Surrogate-model predictions

{"compound": "α-quartz silicon dioxide", "space_group": "P3221, trigonal", "system": "Ga_O-Ge_Si complex", "method": "estimated HSE06", "remark": "shallow levels aren't counted", "trap level Et − Ev (+/0) [eV]": 3.66}